Rough figures, taken from calculations and perturbed at random

monoclinic HfO2, Si atom occupying a Hf site beside La replacing a Hf atom / approximate HSE06 / binding energy (positive if they attract) (between neutral defects): 1.03 eV